Formula, Space group, Theory, Result
RaSc4Si5SnGe3O25, No. 11, ML-DFT (r2SCAN), combined IR intensity of all vibrational modes 28381 km/mol
Zn4Se3S, No. 121, ML-r²SCAN and r²SCAN+rVV10, optical reflectivity at photon energies below Eg 0.180
AlAgCaF6, No. 163, ML-DFT (r2SCAN), hole effective mass along c 7.8 mₑ
Cu2Ca6Y, No. 123, ML-DFT (r2SCAN), CIE 1976 lightness 87.0
Pb4Se3S, R-3m, ML-r²SCAN with spin–orbit coupling, linear-in-k valence-band spin-splitting parameter 0.0000 eV Å
BaSnW3N6, P-3, ML-r²SCAN+rVV10, mass density 9.3 g/cm³
AlPt6Zn2, No. 123, ML-DFT (r2SCAN), stiffness matrix element C11 301 GPa
PtMnGeO6, No. 163, ML-r²SCAN+U, hole DOS mass mdh 6.4 mₑ